# Neural-network predictions for known or invented materials

We ran ML-r2SCAN+rVV10 with HSE06 band edges on R-3m Ge4As2Te7(0001) on F-43m CdTe(110) and found that its valence offset (film less substrate) is 0.84 eV.
When hexagonal Hf₄ZnNi₆P₂ [P6̄m2] is calculated with ML-r2SCAN meta-GGA, the energy of formation is -0.76 eV/atom.
When InP3 on CdZnTe2(110) is calculated with ML-r2SCAN with HSE06 band edges (remark: this method failed a lab check), the electron barrier is 0.73 eV.
We ran ML-r2SCAN meta-GGA on monoclinic Si₂Sb₂Te [P2/c] and found that its shear modulus is 14.8 GPa.